Estimated by a model fitted to DFT

Compound & Symmetry & Case & Method & Migration barrier [eV] \\
\hline
yttrium aluminium garnet & Ia$\bar{3}$d & Fe interstitial migration, garnet, charge state +1 & estimated HSE06 & 0.56 \\